Properties predicted by machine learning for known or invented materials.

With ML-r2SCAN meta-GGA, we obtain for rhombohedral CoNiZn4 (R-3, no. 148) a plasma frequency of 3.8 eV.
Calculations on the Al–Cr antisite pair in cubic CrAl12 (Im-3, no. 204) (charge: 0) with ML-r2SCAN meta-GGA yield an energy to exchange two nearby atoms of 1.5 eV.
Calculations on Sc and C on each other's sites in ScC (P-62m) (charge: 0) with ML-r2SCAN meta-GGA yield an energy to exchange two nearby atoms of 8.3 eV.
Calculations on Nb6Ga3SiSn2 (Pmm2) with ML-r2SCAN meta-GGA yield a resistivity at 300 K of 45 μΩ cm.
Calculations on tetragonal Hf2IrAl8 (P4/mmm, no. 123) with ML-r2SCAN meta-GGA yield an estimated band gap of 0.0 eV.
Calculations on amorphous SiO2/HfO2 with an oxide layer of 75% La and 25% Hg with ML-r2SCAN meta-GGA (remark: a learned potential made the glass; this method failed a lab check; the HfO2 is largely crystalline) yield a threshold shift of -0.78 V.
Calculations on Te vacancy in Be2TeSe (Cm) (in the growth that favours it most) with ML-r²SCAN+rVV10 with HSE06 band edges (remark: further charges may be stable) yield a formation energy with Fermi level in mid gap of 3.5 eV.
Calculations on amorphous Hf78Si11Bi11 oxide with ML-r²SCAN+rVV10 (remark: a learned potential made the glass) yield a density of 8.7 g/cm³.